{"formula": "1T'-MoTe2(001) on top of Mg2PN3(100)", "xc": "ML-r2SCAN+rVV10", "remark": "this method failed a lab check", "work of separation [J m⁻²]": 0.49}
{"formula": "Ge3N4(10-10) on top of Li3TaO4(001)", "xc": "ML-r2SCAN+rVV10", "remark": "this method failed a lab check", "work of separation [J m⁻²]": 1.74}
{"formula": "Ti2GaC(0001) on top of ZnSb2O6(100), fit 3", "xc": "ML-r2SCAN+rVV10", "remark": "this method failed a lab check", "work of separation [J m⁻²]": 5.79}
{"formula": "I4/m Ga2Te5(121) on R-3c AlF3(11-20)", "xc": "ML-r2SCAN+rVV10", "remark": "this method failed a lab check", "work of separation [J m⁻²]": 0.31}
{"formula": "CuCl(110) on top of Co2B(101)", "xc": "ML-r2SCAN+rVV10", "remark": "this method failed a lab check", "work of separation [J m⁻²]": 1.65}
{"formula": "LiCl(100) on top of HfN(100)", "xc": "ML-r2SCAN+rVV10", "remark": "this method failed a lab check", "work of separation [J m⁻²]": 0.65}
{"formula": "I-42d ZnSnP2(110) on Pbca ZnAs(010)", "xc": "ML-r2SCAN+rVV10", "remark": "this method failed a lab check", "work of separation [J m⁻²]": 1.24}
{"formula": "Pnma Co2Si(101) on R-3m Ge4As2Te7(0001)", "xc": "ML-r2SCAN+rVV10", "remark": "this method failed a lab check", "work of separation [J m⁻²]": 1.99}
{"formula": "Nb5Si3(110) on top of Cu2O(110)", "xc": "ML-r2SCAN+rVV10", "remark": "this method failed a lab check", "work of separation [J m⁻²]": 3.84}
{"formula": "cubic CdS(110) on top of MoSi2(101)", "xc": "ML-r2SCAN+rVV10", "remark": "this method failed a lab check", "work of separation [J m⁻²]": 1.37}
{"formula": "Pm-3m CuAu3(111) on Im-3 IrSb3(110)", "xc": "ML-r2SCAN+rVV10", "remark": "this method failed a lab check", "work of separation [J m⁻²]": 1.81}
{"formula": "NaN3(01-12) on top of CuGaS2(110)", "xc": "ML-r2SCAN+rVV10", "remark": "this method failed a lab check", "work of separation [J m⁻²]": 0.48}
{"formula": "ZrS(001) on top of MgAs4(101)", "xc": "ML-r2SCAN+rVV10", "remark": "this method failed a lab check", "work of separation [J m⁻²]": 0.65}
{"formula": "Nb3Al2C(100) on top of HfRu(100)", "xc": "ML-r2SCAN+rVV10", "remark": "this method failed a lab check", "work of separation [J m⁻²]": 5.02}
{"formula": "LuVO4(110) on top of Sr2GeSe4(010)", "xc": "ML-r2SCAN+rVV10", "remark": "this method failed a lab check", "work of separation [J m⁻²]": 0.62}
{"formula": "P6/mmm VB2(10-11) on P6/mmm ScB2(10-11)", "xc": "ML-r2SCAN+rVV10", "remark": "this method failed a lab check", "work of separation [J m⁻²]": 3.60}
{"formula": "LiPd(0001) on top of BaMg2Bi2(0001), fit 2", "xc": "ML-r2SCAN+rVV10", "remark": "this method failed a lab check", "work of separation [J m⁻²]": 1.72}
{"formula": "PrH2(111) on top of CoSi2(110)", "xc": "ML-r2SCAN+rVV10", "remark": "this method failed a lab check", "work of separation [J m⁻²]": 2.45}
{"formula": "Al(100) on top of Ru4Si3(001)", "xc": "ML-r2SCAN+rVV10", "remark": "this method failed a lab check", "work of separation [J m⁻²]": 3.41}
{"formula": "cubic TaN(100) on top of YSF(0001)", "xc": "ML-r2SCAN+rVV10", "remark": "this method failed a lab check", "work of separation [J m⁻²]": 1.01}
{"formula": "PbTi3O7(001) on top of ScAl3C3(0001)", "xc": "ML-r2SCAN+rVV10", "remark": "this method failed a lab check", "work of separation [J m⁻²]": 2.17}
{"formula": "Ni3P(100) on top of ZrMo2(111)", "xc": "ML-r2SCAN+rVV10", "remark": "this method failed a lab check", "work of separation [J m⁻²]": 4.83}
{"formula": "hexagonal Co(10-10) on top of Sr4As2O(001)", "xc": "ML-r2SCAN+rVV10", "remark": "this method failed a lab check", "work of separation [J m⁻²]": 1.52}
{"formula": "Mg(10-11) on top of tetragonal GeO2(110), fit 2", "xc": "ML-r2SCAN+rVV10", "remark": "this method failed a lab check", "work of separation [J m⁻²]": 2.29}